Surrogate-model predictions for real and hypothetical materials

When amorphous Si51Al43Sr6 oxynitride with 30% N is calculated with an ML model of a learned potential, the density (d) is 2.88 g cm⁻³.